| compound | space group | case | theory | remark | result |
|---|---|---|---|---|---|
| amorphous Si50K33Ge17 oxide | - | - | ML-r2SCAN with HSE06's shift | a learned potential made the glass; this method failed a lab check | predicted Tauc gap 5.34 eV |
| NbZrIn | I4mm, #107 | - | ML-r2SCAN meta-GGA | - | rigidity modulus 48.5 GPa |
| Nb3Se4 | C2/m, #12 | - | ML-r2SCAN meta-GGA | - | rigidity modulus 55 GPa |
| BaAg2GeF8 | P2/m, #10 | - | ML-r2SCAN meta-GGA | - | enthalpy of formation -2.57 eV atom⁻¹ |
| AgHC2O2 | P21/c, #14 | - | ML-r2SCAN+rVV10 | - | me* 1.92 m_e |
| Cu2MgSiO2S2 | C2, #5 | (131)-oriented surface | ML-r2SCAN meta-GGA | - | E_surf 0.70 J/m² |
| SrAgAsO4 | Cmcm, #63 | point defect N_O | ML-HSE06 hybrid DFT | further charges may be stable | (0/1-) thermodynamic transition level above the valence band edge 1.50 eV |
| ZnY2S4 | Fd-3m, #227 | point defect S_Y | ML-r2SCAN with HSE06 band edges | further charges may be stable | (0/1-) thermodynamic transition level above the valence band edge 1.27 eV |
| MoRe2Si | Fm-3m, #225 | - | ML-r2SCAN meta-GGA | - | enthalpy of formation -0.06 eV atom⁻¹ |
| Tb5Mg24 | I-43m | - | ML-r2SCAN meta-GGA | - | incompressibility 41.1 GPa |
| Sr2YInTe5 | Cmc21, #36 | - | ML-r2SCAN and r2SCAN+rVV10 | - | optical dielectric constant 7.83 |
| LiBaErTe3 | Cmcm | - | ML-HSE06 hybrid DFT | 4f levels left out | predicted bandgap energy 1.58 eV |
| Ta | Im-3m, #229 | single bismuth impurity atom | ML-r2SCAN meta-GGA | - | ΔH_sol (elemental solute reference) 0.73 eV |
| Na3Ag4HgP13 | P21, #4 | - | ML-HSE06 hybrid DFT | - | predicted bandgap energy 1.56 eV |
| Hf3Pd4Zn | R-3m, #166 | - | ML-r2SCAN meta-GGA | - | enthalpy of formation -0.65 eV atom⁻¹ |
| Al(100)/HgIn(01-12) junction | - | - | ML-r2SCAN+rVV10 | this method failed a lab check | work of interfacial separation 1.32 J/m² |
| ZnS0.9375Te0.0625/In0.25Ga0.75As on GaAs(110) | - | - | ML-HSE06 + SOC | this method failed a lab check | Ec(second layer) - Ec(first layer) -0.19 eV |
| TiMo7 | Im-3m, #229 | molybdenum vacancy migration, path: the easiest | ML-r2SCAN on a learned potential's paths | - | E_mig 1.61 eV |
| junction between KTaO3 and BiAl0.25Sc0.75O3 (substrate: PrScO3(001)) | - | - | an ML model of a dielectric-dependent hybrid + SOC | this method failed a lab check | Ev(first layer) - Ev(second layer) -0.74 eV |
| Nb(110) deposited on NiSi(111) | - | - | ML-r2SCAN+rVV10 | this method failed a lab check | work of separation (WoS) 4.23 J/m² |
| K2SbAsO6 | R-3, #148 | - | ML-PBE0 | without LO-TO splitting | top zone-centre optical mode 750 cm^-1 |
| SrWO4 | I41/a, #88 | point defect W_i, Δμ at the growth limit of lowest defect ΔHf | ML-r2SCAN with HSE06 band edges | further charges may be stable | midgap formation energy 3.09 eV |
| LaSb(100)/BiO2(001) interface | - | - | ML-r2SCAN+rVV10 with HSE06 band edges | this method failed a lab check | electron injection barrier 0.12 eV |
| BaCaFeN2 | C2/m, #12 | - | ML-r2SCAN meta-GGA | - | hole effective mass 4.1 m_e |